1. amorphous W₃₉Al₂₆Co₁₉Hf₁₆ alloy (at.%): ML-r²SCAN (remark: a learned potential made the glass; the modulus is about 15% above a fully relaxed glass's) Young's modulus 163 GPa
2. Ga₂GeBr₈ (No. 12), point defect La_Ga: an ML model of the study of a defect (r2SCAN+rVV10, against HSE06's band edges, with one trapped carrier's self-interaction removed) (remark: further charges may be stable) defect's formation energy in mid-gap, under the growth that favours it 1.39 eV
3. K₃Ag₃As₂ (No. 166), point defect La_Ag, at the chemical potential limit most favorable to the defect: ML-r2SCAN+rVV10 with HSE06 band edges (remark: further charges may be stable) formation energy with Fermi level in mid gap 3.35 eV
4. a-Ba₀.₇₉Al₀.₂₁O₀.₈₉N₀.₁₄: ML-r2SCAN+rVV10 (remark: a learned potential made the glass) formation energy -2.64 eV/atom
5. LaIn0.25Lu0.75O3/SrTiO3 on BiScO3(001): an ML model of a dielectric-dependent hybrid + SOC (remark: this method failed a lab check) hole barrier from the first layer into the second 0.05 eV
6. Ba₃Zn₂Cd₂TeS₆ (No. 1): ML-r2SCAN+rVV10 hole mass 1.10 m_e
7. K₂WO₂F₄ (No. 87): ML-HSE06 predicted band gap 6.00 eV
8. C (No. 194), dilute point defect O_C: ML-r2SCAN+rVV10 heat of solution from its element 3.23 eV
9. In0.8125Ga0.1875As/CdS0.125Se0.875 on GaAs(001): ML-HSE06 + SOC (remark: this method failed a lab check) electron barrier from the first layer into the second 0.01 eV
10. Gd₆In₉SiO₂₄ (No. 5): ML-r²SCAN bulk modulus 151 GPa
11. ScMo(BO₃)₂ (No. 15), (310) facet: ML-r²SCAN surface energy 1.19 J/m²
12. GdI₃ (No. 14): ML-r2SCAN+rVV10 electron effective mass 11.3 electron masses
13. YNiSi (No. 129), single Ni ↔ Si site swap, charge: 0: ML-r²SCAN energy to exchange two nearby atoms 1.94 eV
14. Li2Cd5O5 (Amm2): ML-r²SCAN predicted band gap 0.00 eV
15. Hf₁₈Zn₂Te₂RuC₄ (No. 189), single Ru ↔ Te site swap, charge: 0: ML-r²SCAN energy to exchange two nearby atoms 1.26 eV
16. In2SbP (P-4m2), neutral P vacancy, P-rich: ML-r2SCAN+rVV10 formation energy 2.44 eV
17. BaMgMnTe3 (Cmcm): ML-GGA-PBEsol predicted band gap 0.88 eV
18. film of CrCd on a-Al₂O₃, with 2 O/nm² at the interface: ML-r²SCAN (remark: a learned potential made the glass; this method failed a lab check) effective work function 4.40 eV
19. LaCuMg2Se4 (I-43m): ML-r²SCAN electron effective mass 0.61 electron masses
20. La4NiTi2N7 (I4mm): ML-r²SCAN phonon-limited resistivity at 300 K 86 μΩ cm
21. K2Mn7Fe4O20(OH)2 (P1), H vacancy: ML-r2SCAN with HSE06 band edges (remark: further charges may be stable) transition level above valence band (0/-1) 1.10 eV
22. Pt₃Sn(111) in contact with YLF(112) (scheelite structure): ML-r2SCAN+rVV10 with HSE06 band edges electron barrier 4.71 eV
23. Sr₄HfSe₆ (No. 8): ML-HSE06 electronic permittivity 5.55
24. amorphous Ta60Ti32Sr8 oxide: ML-r2SCAN+rVV10 (remark: a learned potential made the glass) formation energy -3.14 eV/atom